Predictions of a model fitted to DFT for real and hypothetical materials.

Rb3Ca2PaSe6 (space group C2/m) | ML-r2SCAN meta-GGA | band gap E_g neglecting spin-orbit coupling (r2SCAN): 2.05 eV
rhombohedral Ba3Y2Te2S4 (space group No. 166) | ML-r2SCAN meta-GGA | band gap E_g neglecting spin-orbit coupling (r2SCAN): 1.41 eV
monoclinic CdGa2GeO6 (space group No. 15) | ML-r2SCAN meta-GGA | band gap E_g neglecting spin-orbit coupling (r2SCAN): 2.38 eV
triclinic MnOs2O8 (space group No. 2) | ML-r2SCAN meta-GGA | band gap E_g neglecting spin-orbit coupling (r2SCAN): 0.31 eV
monoclinic RbK2InO3 (space group No. 12) | ML-r2SCAN meta-GGA | band gap E_g neglecting spin-orbit coupling (r2SCAN): 2.42 eV
monoclinic Sr2HgO2I2 (space group No. 12) | ML-r2SCAN meta-GGA | band gap E_g neglecting spin-orbit coupling (r2SCAN): 3.52 eV
monoclinic BaZr(AsO4)2 (space group No. 12) | ML-r2SCAN meta-GGA | band gap E_g neglecting spin-orbit coupling (r2SCAN): 4.54 eV
monoclinic PbLaAgO3 (space group No. 11) | ML-r2SCAN meta-GGA | band gap E_g neglecting spin-orbit coupling (r2SCAN): 2.31 eV
orthorhombic K2SnCl4 (potassium tetrachlorostannate(II)) (space group No. 65) | ML-r2SCAN meta-GGA | band gap E_g neglecting spin-orbit coupling (r2SCAN): 3.42 eV
monoclinic C14H13Ru3O6 (space group No. 4) | ML-r2SCAN meta-GGA | band gap E_g neglecting spin-orbit coupling (r2SCAN): 1.59 eV
monoclinic N14H9BOS (space group No. 4) | ML-r2SCAN meta-GGA | band gap E_g neglecting spin-orbit coupling (r2SCAN): 4.53 eV
rhombohedral SrCaScS3Cl (space group No. 146) | ML-r2SCAN meta-GGA | band gap E_g neglecting spin-orbit coupling (r2SCAN): 2.61 eV
Si15H19HfO2Mg (space group P-1) | ML-r2SCAN meta-GGA | band gap E_g neglecting spin-orbit coupling (r2SCAN): 0.90 eV
trigonal Y6HgGe2S14 (space group No. 143) | ML-r2SCAN meta-GGA | band gap E_g neglecting spin-orbit coupling (r2SCAN): 2.18 eV
monoclinic C13H14N5 (space group No. 4) | ML-r2SCAN meta-GGA | band gap E_g neglecting spin-orbit coupling (r2SCAN): 3.07 eV
Na2NiSbS3 (space group P21/c) | ML-r2SCAN meta-GGA | band gap E_g neglecting spin-orbit coupling (r2SCAN): 0.62 eV
Ba2PtSnO6 (space group Fm-3m) | ML-r2SCAN meta-GGA | band gap E_g neglecting spin-orbit coupling (r2SCAN): 0.57 eV
tetragonal RbAg2Br3 (space group No. 139) | ML-r2SCAN meta-GGA | band gap E_g neglecting spin-orbit coupling (r2SCAN): 1.70 eV
tetragonal Pb8I3Cl5F8 (space group No. 129) | ML-r2SCAN meta-GGA | band gap E_g neglecting spin-orbit coupling (r2SCAN): 3.08 eV
orthorhombic C2H10BIn (space group No. 19) | ML-r2SCAN meta-GGA | band gap E_g neglecting spin-orbit coupling (r2SCAN): 4.87 eV
orthorhombic Y2Ga4O9 (space group No. 55) | ML-r2SCAN meta-GGA | band gap E_g neglecting spin-orbit coupling (r2SCAN): 3.87 eV
orthorhombic SrBi2Se4 (space group No. 63) | ML-r2SCAN meta-GGA | band gap E_g neglecting spin-orbit coupling (r2SCAN): 0.96 eV
orthorhombic Nb3V3SbAs3O24 (space group No. 65) | ML-r2SCAN meta-GGA | band gap E_g neglecting spin-orbit coupling (r2SCAN): 0.83 eV
orthorhombic In2Te2S (space group No. 44) | ML-r2SCAN meta-GGA | band gap E_g neglecting spin-orbit coupling (r2SCAN): 1.44 eV